Task: estimate the ML-BEEF-vdW, on RPBE's structures result for the (001) surface of Sc5Ge2Si2 [Cmce].
Answer: energy of adsorption Ead of oxygen at the BEEF-vdW level -2.78 eV